Formula, Space group, System, Theory, Remark, Result
Sr4LiAg2Sn9Au8, Pm, -, ML-DFT (r2SCAN), -, free-carrier plasma frequency 4.20 eV
Ca4GeP4, P42/nmc, "C substitutional on P, growth conditions most conducive to defect formation", ML-r2SCAN with HSE06 band edges, further charges may be stable, formation energy for E_F in the middle of the band gap 3.15 eV